Surrogate-model predictions

estimated HSE06 run on ZnSe (space group F-43m), interstitial Br atoms, q = -1, zinc-blende finished: long-range migration barrier = 0.75 eV
ML-estimated r2SCAN run on Si3N4 (space group P63/m), mobile interstitial S in the +2 charge state, β-phase finished: migration barrier = 0.66 eV
estimated HSE06 run on BN (space group F-43m), Be substituting for B directly beside Ga substituting for B finished: binding energy (positive if they attract) (between neutral defects) = 0.26 eV
ML-estimated HSE06 run on α-quartz SiO2 (space group P3221), Ga_Si substitution beside Cd in place of one Si atom (remark: shallow levels aren't counted) finished: transition level above valence band (0/-1) = 1.79 eV
estimated HSE06 run on MgO (space group Fm-3m), Al substituting for Mg next to an interstitial F atom finished: fixed-charge binding energy for Al_Mg(+1) + F_i(0) → Al_Mg–F_i(+1) = 0.13 eV
ML-estimated HSE06 run on HfO2 (space group Pca21), W_Hf substitutional defect immediately neighbouring a single As atom replacing Hf finished: complex binding energy, As_Hf(-1) + W_Hf(0) → As_Hf–W_Hf(-1) = 0.18 eV
estimated HSE06 run on monoclinic ZrO2, complex of Al substituting for Zr and a N atom at an interstitial site (remark: shallow levels aren't counted) finished: -2/-3 thermodynamic level (from VBM) = 3.94 eV
estimated HSE06 run on 4H-SiC, Pd_Si-Cu_i complex (remark: shallow levels aren't counted) finished: +1/0 thermodynamic level (from VBM) = 0.57 eV
ML-predicted HSE06 run on ZrSiO4 (space group I41/amd), Pt migration by the interstitial mechanism, zircon-type, charge 0 finished: diffusion barrier = 0.32 eV
ML-predicted HSE06 run on zinc-blende GaP (space group F-43m), Ti in place of one Ga atom beside a Si_Ga substitution (remark: shallow levels aren't counted) finished: +2/+1 level, VBM-referenced = 0.62 eV
surrogate HSE06 run on zincite (ZnO), Si_Zn substitution beside Cd in place of one Zn atom finished: fixed-charge binding energy (q = +2) = 0.16 eV
ML-estimated HSE06 run on ZnTe (space group F-43m), complex of Na replacing a Zn atom and a H_i interstitial finished: charge-conserving binding energy for Na_Zn(-1) + H_i(-1) → Na_Zn–H_i(-2) = -0.21 eV
surrogate HSE06 run on zinc-blende GaAs (space group F-43m), nearest-neighbour pair of an interstitial O atom and W at a site normally held by Ga (remark: shallow levels aren't counted) finished: ε(0/-1) referenced to the valence band edge = 1.28 eV
ML-estimated r2SCAN run on θ-Al2O3, interstitially diffusing Te, q = -2 finished: kinetic barrier to long-range diffusion = 1 eV
ML-r2SCAN run on InGaZnO4, Ta interstitial in the +1 charge state, ordered crystalline finished: diffusion barrier = 1.13 eV
ML-HSE06 run on zircon-type HfSiO4, single F atom replacing O and Nb on the Hf sublattice side by side (remark: shallow levels aren't counted) finished: location of ε(0/-2) above the valence band edge = 5.78 eV
surrogate HSE06 run on LaAlO3, interstitial Cr atoms [+1], rhombohedral finished: migration barrier = 1.46 eV
estimated HSE06 run on wurtzite GaN, complex of one C atom in an interstitial position and Sn on the Ga sublattice at nearest-neighbour separation (remark: shallow levels aren't counted) finished: ε(0/-1) − E_V = 3.2 eV
ML-estimated HSE06 run on silicon, Fe_Si + V_Si complex in charge state 0 finished: rate-limiting migration barrier = 1.33 eV
ML-HSE06 run on ZB InP, Ca on the In site next to the In vacancy finished: binding energy associated with Ca_In(-1) + v_In(0) → Ca_In–v_In(-1) = 0.52 eV
estimated r2SCAN run on ZnS (space group F-43m), interstitial Co atom, q = +3, zinc-blende finished: rate-limiting migration barrier = 1.04 eV
estimated HSE06 run on Hf0.5Zr0.5O2 in hafnia's polar orthorhombic form, with Hf and Zr in alternate (001) planes, nearest-neighbour pair of the Ta-on-Hf substitution and an interstitial Cu atom (remark: shallow levels aren't counted) finished: +2/+1 level relative to the VBM = 4.37 eV
surrogate r2SCAN run on TaN (space group P-6m2), vacancy-mediated Si diffusion, WC-type, on N's site, paired with a vacancy of N finished: migration energy = 5.35 eV
surrogate HSE06 run on CuAu-I ordered InGaAs2 (space group P-4m2), C on Ga's site next to Sc on Ga's site, an ordered alloy finished: E_B (neutral) = 0.16 eV